These calculated values have been blurred a little, so none is exact.

Method: approximate r2SCAN; property: lowest energy found relative to the nearest pair (charge +1, 4.36 Å apart); structure: vanadium on the silicon site neighboring germanium on the silicon site in 4H-silicon carbide; value: about 0.06 eV.
Next is a substitutional In impurity (Ge or Si site) at the Si0.75Ge0.25-on-Si(001) interface (1.69×10¹⁴ cm⁻²) (remark: the alloy is an ordered stand-in), where approximate r2SCAN puts the energy relative to the main interface site (in place of Si, in the interior of Si0.75Ge0.25) at 0.0 eV.
Approximate r2SCAN transition level above valence band (0/-2) for silicon on the hafnium site neighboring magnesium on the hafnium site (Si_Hf–Mg_Hf) in HZO (HfZrO4) (Pc, atomically ordered alloy) (remark: the host may rearrange around Mg_Hf–Si_Hf(0)): 1.10 eV.
Checked the approximate r2SCAN segregation energy per defect for the Ru (10-12) GB with V_Ru (tight site, 3× cell) and got -1.44 eV.
The lowest energy found relative to the nearest pair (charge 0, 2.95 Å apart) obtained with approximate r2SCAN for substitutional phosphorus neighboring substitutional aluminum (P_C–Al_C) in carbon (C) (Fd-3m) is -1.43 eV.
Next is titanium on the aluminum site neighboring germanium on the aluminum site (Ti_Al–Ge_Al) in corundum (alumina), where approximate r2SCAN puts the metastable transition level above valence band (+1/0) at about 5.05 eV.
For the 2D heterostructure MoSi2N4/WSTe (remark: this method failed a lab check: barrier for holes), the approximate r²SCAN+rVV10 with HSE06 band edges hole barrier from the lower sheet into the upper is about 1.1 eV.
We report the approximate r2SCAN transition level above valence band (0/-2) for Y on Zr's site next to interstitial H in HfZrO4 (Pc, an ordered alloy) as 3.30 eV.
Approximate HSE06 | C on N's site next to Li on Al's site in wurtzite AlN (P63mc) (remark: C_N–Li_Al can rearrange into a lower defect) | transition level above valence band (-2/-3) | about 4.43 eV
